Estimated by a model fitted to DFT

Q: What does ML-estimated HSE06 give for a carbon atom at an interstitial site beside gallium in place of one zirconium atom in monoclinic ZrO2 (remark: shallow levels aren't counted)?
A: The location of ε(0/-1) above the valence band edge is 3.44 eV.

Q: What does ML-HSE06 give for W in place of one Hf atom paired with a H_i interstitial in polar orthorhombic HfO2?
A: The binding energy associated with W_Hf(-6) + H_i(-1) → W_Hf–H_i(-7) is -0.16 eV.

Q: What does estimated HSE06 give for the As_Si substitutional defect and H at an interstitial site side by side in orthorhombic Si2N2O (remark: shallow levels aren't counted)?
A: The distance of the +2/0 level below the conduction band is 4.39 eV.

Task: estimate the ML-estimated HSE06 result for N on the O sublattice and the Si monovacancy on neighbouring sites in α-quartz SiO2.
Answer: binding energy (positive if they attract) (N_O(-1) + v_Si(-4) → N_O–v_Si(-5)) -2.43 eV

Q: What does ML-estimated HSE06 give for the Cl_Si-V_Si complex in 4H-SiC (remark: shallow levels aren't counted)?
A: The transition level above valence band (+1/0) is 1.54 eV.

Q: What does ML-predicted HSE06 give for a nearest-neighbor pair of a Cu_i interstitial and S in place of one O atom in beta-Ga2O3 (remark: shallow levels aren't counted)?
A: The +2/+1 thermodynamic level (from VBM) is 1.87 eV.

Q: What does surrogate HSE06 give for substitutional zirconium on the gallium sublattice beside magnesium replacing an indium atom in InGaZnO4 in P2/m (an ordered alloy) (remark: shallow levels aren't counted)?
A: The position of the +1/0 level above the VBM is 0.17 eV.

Task: estimate the ML-predicted HSE06 result for a complex of one Cr atom in an interstitial position and an interstitial Li atom at nearest-neighbour separation in sapphire (Al2O3) (remark: shallow levels aren't counted).
Answer: location of ε(+4/+3) above the valence band edge 1.29 eV

Q: What does surrogate r2SCAN give for diffusing Fe interstitials carrying total charge 0 in In2O3 in Ia-3 (bixbyite)?
A: The activation energy for migration is 0.84 eV.

Task: estimate the surrogate HSE06 result for the complex formed by a vanadium interstitial and a substitutional Nb impurity in diamond cubic Si.
Answer: complex binding energy ((Nb(Si)-vanadium(i))^{0} from Nb(Si)^{0} + vanadium(i)^{0}, > 0 is attractive) 0.93 eV

Task: estimate the ML-predicted r2SCAN result for the F interstitial, q = +1 in zinc-blende GaP.
Answer: long-range migration barrier 1.52 eV

Q: What does ML-predicted HSE06 give for the C_N-Cr_i pair in wurtzite GaN in P63mc?
A: The pair binding energy (C_N(-1) + Cr_i(+2) → C_N–Cr_i(+1)) is 1.79 eV.

Task: estimate the ML-predicted HSE06 result for the Ag interstitial in the +2 charge state in HfSiO4 in I41/amd (zircon-type).
Answer: migration enthalpy 0.28 eV

Q: What does estimated HSE06 give for the nearest-neighbour configuration of Ca on the Y sublattice and one P atom in place of a host O atom in cubic Y2O3?
A: The energy lowering upon pairing, Ca_Y(-1) + P_O(+5) → Ca_Y–P_O(+4) is 2.21 eV.

Task: estimate the ML-estimated HSE06 result for a complex of phosphorus replacing an oxygen atom and a nickel interstitial in hexagonal La2O3 (remark: shallow levels aren't counted).
Answer: transition level above valence band (+3/+2) 2.28 eV

Task: estimate the surrogate DFT-HSE06 result for the vanadium interstitial neighboring an oxygen vacancy defect in rutile (titanium(IV) oxide) (remark: shallow levels aren't counted).
Answer: transition level ε(5+/4+) measured from the VBM 1.99 eV

Task: estimate the surrogate HSE06 result for a nearest-neighbor pair of W replacing a Sc atom and Li replacing a Sc atom in bixbyite Sc2O3 (remark: shallow levels aren't counted).
Answer: transition level below conduction band (-2/-3) 0.05 eV

Task: estimate the estimated HSE06 result for Lu on In's site next to a vacancy of In in CuAu-type InGaAs2 (an ordered alloy).
Answer: complex binding energy with E_F at mid-gap 0.16 eV

Task: estimate the ML-HSE06 result for iron on the zirconium site next to a copper atom at an interstitial site in HfZrO4 in Pc (an ordered alloy) (remark: shallow levels aren't counted).
Answer: transition level above valence band (-3/-4) 5.46 eV

Task: estimate the ML-HSE06 result for an Y_Ge substitution beside a Cl atom occupying an O site in quartz-type GeO2 (remark: shallow levels aren't counted).
Answer: E(+1/0) − E_VBM 1.37 eV

Task: estimate the ML-r2SCAN result for the interstitial Co atom [+2] in ZnTe (zinc-blende).
Answer: migration barrier 0.47 eV

Q: What does estimated HSE06 give for Fe in place of one Sn atom paired with an Y_Sn substitution in litharge-type SnO?
A: The binding energy for Fe_Sn(0) + Y_Sn(+1) → Fe_Sn–Y_Sn(+1) is 0.2 eV.